Estimates from a network trained on simulations (not first-principles results).

Crystal  Symmetry  Theory  Result
Ba8GaRhZn2  Cmmm  ML-r2SCAN  reflectivity at 633 nm 53.9 %
Y3Mg2AlSe8  P63  ML-r2SCAN  predicted logarithmic volume derivative of the minimum direct bandgap 1.28 eV
BGaSr6  Amm2  ML-r2SCAN  Fermi-level density of states g(EF) in the presence of SOC 0.74 per eV per atom
La2FeCuTh  P4/mmm  ML-r2SCAN  interband contribution to ε2 at 3 eV 12.3